Estimates for ideal, clean interfaces

compound  functional  remark  result
Fm-3m Co2MnSi(111) grown on P6_3/mmc Ti(0001)  surrogate r2SCAN+rVV10  -  work of separation (WoS) 5.17 J/m²
Im-3m Ir3Ge7(100) grown on Pm-3m TbHg(100)  surrogate r2SCAN+rVV10  -  work of separation (WoS) 3.3 J/m²
P-6m2 TaN(10-11) grown on I4/mcm W2B(211)  surrogate r2SCAN+rVV10  -  work of separation (WoS) 5.08 J/m²
P6_3/mmc Ta4AlC3(0001) grown on Fdd2 Ba3P4(010)  surrogate r2SCAN+rVV10  this method failed a lab check: work of separation  work of separation (WoS) 2.13 J/m²
P6_3/mcm Ta5N6(0001) grown on Pnma YFeO3(110)  surrogate r2SCAN+rVV10  this method failed a lab check: work of separation  work of separation (WoS) 3.38 J/m²
Pnnm PtGe2(010) grown on R-3m RbTbS2(0001)  surrogate r2SCAN+rVV10  this method failed a lab check: work of separation  work of separation (WoS) 0.29 J/m²
Cmcm TiSi2(021) grown on Pnma NiGe(101)  surrogate r2SCAN+rVV10  -  work of separation (WoS) 2.96 J/m²
Pm-3m ScPd3(110) grown on P6/mmm HfB2(0001)  surrogate r2SCAN+rVV10  -  work of separation (WoS) 5.25 J/m²
P-3m1 CaI2(0001) grown on Pnma K2SO4(001)  surrogate r2SCAN+rVV10  -  work of separation (WoS) 0.15 J/m²
P-3m1 Ti2O(0001) grown on F-43m GaSb(111)A  surrogate r2SCAN+rVV10  this method failed a lab check: work of separation  work of separation (WoS) 2.73 J/m²
Sb(0001) in contact with FeB-type ZrSi(210)  surrogate r2SCAN+rVV10  this method has passed no lab check, and failed one on pairs that react  interfacial cleavage energy 1.09 J/m²
Cmcm ZrSi(010) grown on Cmc2_1 Bi2SiO5(100)  surrogate r2SCAN+rVV10  this method failed a lab check: work of separation  work of separation (WoS) 2.35 J/m²
Pmmn Cu3Al(021) grown on Fm-3m CsF(100)  surrogate r2SCAN+rVV10  this method failed a lab check: work of separation  work of separation (WoS) 0.71 J/m²
R-3m KHoS2(0001) grown on Fm-3m Mg2Si(111)  surrogate r2SCAN+rVV10  -  work of separation (WoS) 0.31 J/m²
C2/c Pd5B2(100) grown on P4/mmm PdHg(110)  surrogate r2SCAN+rVV10  -  work of separation (WoS) 2.52 J/m²
Fm-3m Pt(110) grown on Pnma LaLuO3(100)  surrogate r2SCAN+rVV10  this method failed a lab check: work of separation  work of separation (WoS) 1.89 J/m²